Estimates, from a fitted model

For each compound: ML-estimated volume per atom [Å³/atom]; ML-estimated ΔH_f [eV per atom]
Tm₄U₃S₃O₁₂ | 14.87, -3.38
EuU₄Cu₃O₁₂ | 13.23, -2.96
UVPb3 [P63/mmc] | 25.0, -0.07